Machine-learning estimates for real and hypothetical materials

Crystal  Symmetry  Method  Remark  Result
Nb2Ni8Zn  P4/nmm, no. 129  ML-r²SCAN  -  enthalpy of formation -0.22 eV atom⁻¹
amorphous Ta77Al14Zr9 oxide  -  ML-r2SCAN+rVV10  a learned potential made the glass  energy of formation from the elements -3.10 eV atom⁻¹
KSc2Hf3B8O2  P-3m1  ML-r²SCAN  -  bare plasma frequency ω_pl 3.14 eV
GeSc8Te3  Pm, no. 6  ML-r2SCAN, from the Fermi surface  -  average plasma frequency 1.64 eV